| Compound | Space group | Functional | Result |
|---|---|---|---|
| tetragonal Pb3Ni2O7 | I4/mmm | ML-r²SCAN+U | reflectivity (633 nm) 20.6 % |
| (20-1) monoclinic LaMg3Au7O15 surface | C2/m | ML-r²SCAN+U | azimuthally averaged tensile surface stress 0.58 N/m |
| CoCu7 | Fm-3m | ML-r²SCAN | reflectivity (650 nm) 74.2 % |
| tetragonal Ca2Ni3AuGe4 | P-4m2 | ML-r²SCAN | width of the energy range where the principal components of Re ε differ in sign 0.000 eV |